Approximate values from a learned model for materials that may not exist (not first-principles results)

AcDyAl2O6 (Pmn21), (010) surface; ML-r²SCAN (remark: 4f levels left out); ionization potential (IP) 6.00 eV
BaScAgSe3 (Cmcm), (110) surface; ML-r²SCAN; ionization potential (IP) 4.70 eV